tetragonal Mg3Co (P4/mmm); ML-r²SCAN; Drude plasma frequency: 4.5 eV
monoclinic Li2Fe3N3 (Cm); ML-r²SCAN; Drude plasma frequency: 1.1 eV
rhombohedral Ag2Zn2O5 (R32); ML-r²SCAN; Drude plasma frequency: 1.3 eV
orthorhombic Y6RuIn2 (Pmm2); ML-r²SCAN; Drude plasma frequency: 1.9 eV
trigonal Ba3LaAl8 (P3m1); ML-r²SCAN; Drude plasma frequency: 3.5 eV
tetragonal Zr4Sc6Pd11Ru2 (I41/amd); ML-r²SCAN; Drude plasma frequency: 3.4 eV
orthorhombic Hf4ZnCu3Ni4 (Cmcm); ML-r²SCAN; Drude plasma frequency: 3.3 eV
Ag5AuZn6 (Cmmm); ML-r²SCAN; Drude plasma frequency: 8.6 eV
LaCa2Ga2Ge2 (Immm); ML-r²SCAN; Drude plasma frequency: 2.7 eV
Y2B4RuRh (Amm2); ML-r²SCAN; Drude plasma frequency: 3.1 eV
Sr2Sn10IrRh (P-3m1); ML-r²SCAN; Drude plasma frequency: 3.3 eV
orthorhombic V5WPd2 (Amm2); ML-r²SCAN; Drude plasma frequency: 2.5 eV
orthorhombic La2Ir2Pd (Immm); ML-r²SCAN; Drude plasma frequency: 3.1 eV
tetragonal WCa4Pt4 (I4/mmm); ML-r²SCAN; Drude plasma frequency: 3.2 eV
monoclinic Sr2NbAl4ZnAu8 (Pc); ML-r²SCAN; Drude plasma frequency: 3.3 eV
La2Ag3In5 (Cmc21); ML-r²SCAN; Drude plasma frequency: 2.8 eV